Predictions of a model fitted to DFT (not simulated directly):

Crystal	Space group	Case	Functional	Surface energy [J/m²]
SrHg₁₁	I4₁/amd	(210) face	ML-DFT (r2SCAN)	0.35